| Crystal | Symmetry | Theory | Predicted electronic band gap [eV] |
|---|---|---|---|
| La3Hg12Se3S11N | C2/c | ML-r2SCAN meta-GGA | 1.12 |
| orthorhombic Pu1 Rh1 Si4 | Pbam | ML-r2SCAN meta-GGA | 0.00 |